Learned estimates of DFT results for possibly hypothetical materials.

Calculations on ZnMnGa4Se8 in C2 with ML-r2SCAN+rVV10 yield a glass limit of κ_lat of 0.551 W m-1 K-1.